Surrogate-model predictions for real and hypothetical materials (not simulated directly)

a-Al<sub>2</sub>O<sub>3</sub>–SrO (49.3 mol% Al<sub>2</sub>O<sub>3</sub>, 50.7 mol% SrO) | ML-r2SCAN+rVV10 (remark: a learned potential made the glass) | Young's modulus: 88 GPa
a-PbO–Ta<sub>2</sub>O<sub>5</sub>–Al<sub>2</sub>O<sub>3</sub> (57.1 mol% PbO, 23.6 mol% Ta<sub>2</sub>O<sub>5</sub>, 19.3 mol% Al<sub>2</sub>O<sub>3</sub>) | ML-r2SCAN+rVV10 (remark: a learned potential made the glass) | Young's modulus: 56 GPa
a-Nb<sub>2</sub>O<sub>5</sub>–Al<sub>2</sub>O<sub>3</sub>–SrO (66.4 mol% Nb<sub>2</sub>O<sub>5</sub>, 20.6 mol% Al<sub>2</sub>O<sub>3</sub>, 13.1 mol% SrO) | ML-r2SCAN+rVV10 (remark: a learned potential made the glass) | Young's modulus: 74 GPa
amorphous Zr54La25Ba15Sc6 oxide | ML-r2SCAN+rVV10 (remark: a learned potential made the glass) | Young's modulus: 95 GPa